Estimates, from a fitted model

Table. ML-estimated band gap [electronvolts].
EuI3Ga0.8Mn3.2O12 = 2.38
Rb2Sr3C3O9F2 = 6.38
K4P2S8Pt = 2.01
trigonal Mn4P2O9 (P-3c1) = 5.30
Cs2Sn2.85Pb0.15Sb2S10 = 2.21
BaSm1.9Cr0.1Sc2O7 = 4.21
CdC2(ON)2 = 4.67
CsSiNS = 4.36
Cs2Yb2Ga2Se2S5 = 2.34
SrHf0.19Ti0.81O3 = 3.27
Ga0.73Sc0.27N = 3.64
NaSc3SbIn5Te11 = 0.81
Y4GaBiS9 (yttrium gallium bismuth sulfide) = 1.99
GeBiTe3 = 0.15
AlCdKTe3 (aluminum cadmium potassium telluride) = 2.14
Nd2SiSe5 = 1.80
Rb0.7K0.3Er2AsS7 = 2.44
ordered Cu2Hg0.5Cd0.5SnS4 = 1.04
TbH2BrO2 = 5.34
Ag0.16Tl1.84Se (silver thallium selenide) = 0.64
BaPrInO4 = 3.94
Hg4GeS6Co0.004Ni0.0009 = 1.79
Cu1.6Fe0.4TaHO5 = 2.20
Na0.1Sr2Li0.9ReO6 = 2.49